tetragonal Sr2Ca2Ta2Si3Ge3Au8 [No. 115] / ML-r²SCAN / estimated bandgap energy 0.00 eV
cubic ordered In0.25Al0.75 [No. 221] / ML-LDA / ΔEf 0.09 eV per atom
a-SiO2 with a RuZr metal gate / ML-r²SCAN (remark: a learned potential made the glass) / unrelaxed work of adhesion 2.23 J/m2
orthorhombic Sc2Se3 [No. 70], Zr_Sc defect, growth conditions most conducive to defect formation / ML-r2SCAN with HSE06 band edges (remark: further charges may be stable) / defect formation energy at mid-gap -0.46 eV
cryolite-type K3YF6 [No. 14] / ML-r²SCAN / electronic dielectric permittivity εel (r2SCAN meta-GGA) 1.94
4H-SiC/a-Si0.8In0.2N1.27 interface / ML-r2SCAN with hybrid band edges (remark: a learned potential made the glass; this method failed a lab check) / conduction-band offset ΔEc (Si0.8In0.2N1.27 relative to 4H-SiC) 0.38 eV
monoclinic Ba3Zr4Ti4Bi3Pt2 [No. 12] / ML-r²SCAN / plasma energy 1.74 eV
Pm-3m TiRe(111) on P-3m1 MgI2(0001) / ML-r2SCAN+rVV10 with HSE06 band edges (remark: this method failed a lab check) / n-type Schottky barrier height 0.60 eV
(011)-oriented orthorhombic Y5Pd2O2 surface [No. 46] / ML-r2SCAN+rVV10 / surface energy γ 1.25 J/m2
MgGa2SnN4 [I-42m], (100) surface / ML-r2SCAN+rVV10 / VBM depth below vacuum 5.18 eV
hexagonal La6AuAl2 [No. 189] / ML-r²SCAN / ΔEf -0.38 eV per atom
orthorhombic K2SiTe2Se [No. 36] / ML-HSEsol / estimated bandgap energy 2.25 eV
PtCd [P4/mmm], (110) surface / ML-r²SCAN / vacuum work function 4.43 eV
In0.8125Al0.1875P/Cd0.4375Mg0.5625Se on GaAs(110) / ML-HSE06 + SOC (remark: this method failed a lab check) / valence band offset ΔEv (positive if lower in Cd0.4375Mg0.5625Se) 0.71 eV
tetragonal MgPdTaIr2 [No. 119] / ML-r²SCAN / G 85 GPa
(102)-oriented tetragonal AgInSe2 surface [No. 122] / ML-r²SCAN / surface energy γ 0.36 J/m2
orthorhombic La2Nb3Al9 [No. 63] / ML-r²SCAN / G 71 GPa
monoclinic Sc8Ti9AgN15 [No. 12] / ML-r²SCAN / intrinsic resistivity at 300 K 58 micro-ohm cm
largely disordered Tc3Zr on amorphous Al2O3 / ML-r²SCAN (remark: a learned potential made the glass; this method failed a lab check) / WF_eff 4.05 eV
(001)-oriented tetragonal BaAg2SiS4 surface [No. 121] / ML-r2SCAN+rVV10 / VBM depth below vacuum 5.29 eV
monoclinic LiMn10O20 [No. 15] / ML-r2SCAN+U / hole effective mass mh* 10.1 m0
1L WS2/a-Ba2P2O7 interface / ML-r2SCAN with hybrid band edges (remark: a learned potential made the glass; this method failed a lab check) / conduction-band offset ΔEc (Ba2P2O7 relative to WS2) 3.38 eV
amorphous SiO2/HfO2 with an oxide layer of 75% Sr and 25% Cs / ML-r²SCAN (remark: a learned potential made the glass; this method failed a lab check; the HfO2 is largely crystalline) / ΔVT -1.440 V
c-BN(110) with a PtBi2 overlayer / ML-r²SCAN / specific interface energy γi 3.72 J/m2
HfCo2Si2 [I4/mmm] / ML-GGA-PBEsol / G 120 GPa
InAlP2(110) with a TaV2 overlayer / ML-r2SCAN with HSE06 band edges (remark: this method failed a lab check) / n-type Schottky barrier height 1.01 eV
(01-12)-oriented rhombohedral La2SF4 surface [No. 166], from the bulk band edges / ML-r²SCAN / VBM depth below vacuum 5.88 eV
monoclinic La(NO3)3 [No. 14], Hf_La defect, growth conditions most conducive to defect formation / ML-r2SCAN with HSE06 band edges (remark: further charges may be stable) / defect formation energy at mid-gap 2.33 eV
Y0.5La0.5InO3–LaScO3 heterointerface (substrate: Sr0.5Ca0.5SnO3(001)) / an ML model of a dielectric-dependent hybrid + SOC (remark: this method failed a lab check) / valence band offset ΔEv (positive if lower in LaScO3) 0.17 eV
rhombohedral ordered Cd0.5Mg0.5S [No. 160], Mg vacancy diffusion, ion charge: 2, path: the easiest / ML-r2SCAN+rVV10 on a learned potential's paths / E_mig 1.01 eV
a-SiO2 with a MnTi metal gate / ML-r²SCAN (remark: a learned potential made the glass; this method failed a lab check) / WF_eff 3.71 eV
trigonal Li14Cd2O9 [No. 147], O_i defect, growth conditions most conducive to defect formation / ML-r2SCAN with HSE06 band edges (remark: further charges may be stable) / defect formation energy at mid-gap 1.88 eV